Surrogate-model predictions for real and hypothetical materials.

Rb₂NaTiO₄(100) (P2₁/m), from the bulk band edges / ML-r²SCAN+U / ionization energy: 4.2 eV
S₂NiZn₃ (R3̄m) / ML-DFT-r2SCAN / free-carrier plasma frequency: 1.8 eV
AlP(110)–NbIr interface / ML-DFT-r2SCAN / areal energy density of the interface: 0.9 J/m²
SrAl₂Te₂SeS (R3m) / ML-DFT-r2SCAN / direction-averaged phonon thermal conductivity of the isotopically pure crystal at 300 K from the Boltzmann transport equation with r2SCAN: 2.1 W/(m K)
AgMg(110) on TiO2(101) (rutile structure) / ML-r²SCAN+rVV10 (remark: this method failed a lab check) / work of separation: 1.4 J/m²
Fd-3m ZrW2(110) on R-3m KNdTe2(0001) / ML-r²SCAN+rVV10 with HSE06 band edges (remark: this method failed a lab check; 4f levels left out) / electron barrier height: 1.0 eV
Hf₁₅SiO₃₂ (P4̄m2), for T = 300 K / ML-DFT-r2SCAN / phonon thermal conductivity of the isotopically pure crystal: 2.5 W/(m K)
Ta₉Ga₅GeC₆(0001) (P3̄m1) / ML-RPBE / DFT-RPBE adsorption energy E_ads of S: -0.8 eV
Ba₅ZnIn₆Te₆Se₉ (P1) / ML-r²SCAN+rVV10 (remark: without LO-TO splitting) / ω_max(Γ): 243 1/cm
ErPt3 on β-Ga2O3(001) / ML-DFT-r2SCAN / areal energy density of the interface: 0.4 J/m²
Y2Rh6B (Fm-3m) / ML-r²SCAN+rVV10 / compression modulus: 198 GPa
Hf₇Ta₇Ge₄As₁₀ (Pnma) / ML-DFT-r2SCAN / compression modulus: 160 GPa
InAs0.3125P0.6875/In0.0625Al0.875Ga0.0625As on InP(001) / ML-HSE06 with spin–orbit coupling (remark: this method failed a lab check) / conduction band lineup (In₀.₀₆₂₅Al₀.₈₇₅Ga₀.₀₆₂₅As measured from InAs₀.₃₁₂₅P₀.₆₈₇₅): 0.6 eV
CsLuMo₂O₈ (P3̄m1) / ML-DFT-HSE06 / high-frequency dielectric constant: 2.8
ScCu₂Ti (Fm3̄m) / ML-DFT-r2SCAN / room-temperature resistivity: 32 μΩ·cm
Ba₄InNbO₈ (Cmmm) / ML-DFT-r2SCAN / compression modulus: 110 GPa